Estimates, from a fitted model

ML-estimated formation enthalpy [eV per atom]:
CsMnTe₄: -0.56
europium trihydride: -0.55
La₂Ti₁₇: -0.02
LiAlBiBr₇: -1.15
Ce₀.₆₁Dy₀.₃₉O₁.₉₂₅: -3.83
Cs₂RuF₆: -2.56
LuSe₃Cr (#62): -1.36
AlAgAs2O7: -1.75
Co₀.₈₅Fe₀.₁₅As₂.₉₂: -0.24
Cu₃S₄: -0.22
InN₃: 0.51
Rb2HgCl4: -1.64
Ga7Cl10: -1.19
Pb₃I₃BrO: -0.86
Cu76Ni24: 0.00
CaTaFeO₅: -2.80
C₆Br₆: 0.10
MgH₂SeO₅: -1.51
Zr₃Be₃₉Cu₂: -0.18
cobalt sesquioxide: -1.27
CoNi2: -0.03
TmMgO₂: -3.20
GeN: -0.18
ScIn: -0.54